I-42d ZnGeAs2(110) deposited on P4mm BaTiO3(100)
functional: ML-r²SCAN+rVV10 with HSE06 band edges
valence offset (film less substrate): 2.61 eV